Im-3m Fe(100) on Pm-3m Ca3PN(100); ML-r2SCAN+rVV10 with HSE06 band edges (remark: this method failed a lab check); hole barrier height: 0.7 eV